Output of a DFT surrogate for real and hypothetical materials (not simulated directly):

[ML-r2SCAN+rVV10] Sc2SnSe4 in R-3m: formation enthalpy = -1.45 eV per atom
[ML-r2SCAN with HSE06's shift] amorphous Cu50B50 oxide (remark: a learned potential made the glass; this method failed a lab check): estimated optical band gap Eg from the Tauc plot = 4.07 eV
[an ML model of a dielectric-dependent hybrid+SOC] interface of KTaO3 with Ba0.5Pb0.5TiO3, pseudomorphic on La0.5Bi0.5ScO3(001) (remark: this method failed a lab check): conduction-band offset (Ba0.5Pb0.5TiO3 minus KTaO3) = -0.30 eV
[ML-r²SCAN] crystalline NiW/HfO2 interface, with 7 O/nm² at the interface (remark: a learned potential made the glass): unrelaxed interfacial separation energy per unit area = 2.53 J/m2
[ML-HSE06] Cs2LaLiCl6 in Fm-3m: estimated band-gap energy = 6.42 eV
[ML-r2SCANh] SiN in Pbca (remark: without LO-TO splitting): highest optical phonon frequency at Γ = 1024 cm⁻¹
[ML-GGA-PBEsol] MgTa4Ni3H9 in P-1: rigidity modulus = 61 GPa
[ML-HSE06+SOC] interface of Si0.90625Ge0.09375 with Si0.90625Sn0.09375, pseudomorphic on Si(001) (remark: this method failed a lab check): valence-band offset (Si0.90625Ge0.09375 minus Si0.90625Sn0.09375) = -0.30 eV
[an ML model of a learned potential] a-Te-Ge-Si-Ga (27 at.% Ge, 16 at.% Si and 3 at.% Ga, balance Te): ρ_mass = 4.83 g/cm³
[ML-r²SCAN] Zr in P63/mmc, dilute Mg solute: solution energy E_sol (elemental solute reference) = 0.23 eV
[ML-r²SCAN] AlGaSb2(110)/Y2Au interface: interface energy = -0.71 J/m2
[ML-r2SCAN, quasi-harmonic to first order] Y2Pt3AuAl4 in P4: r2SCAN-calculated average linear thermal expansivity at T = 300 K = 10.2 10⁻⁶/K
[ML-r2SCAN+rVV10] CdAlGeAs3 in Cc: estimated band-gap energy = 0.67 eV
[ML-r²SCAN] InGa(BO3)2 in R-3, (11-20) surface: ionisation energy = 7.49 eV
[ML-r2SCAN+rVV10] Mg(0001)/CoO-terminated delafossite-type PtCoO2(01−11) (remark: this method failed a lab check): separation work = 3.24 J/m2
[ML-r²SCAN] Ag2In2SiS6 in Cc: effective mass of electrons = 0.262 m_0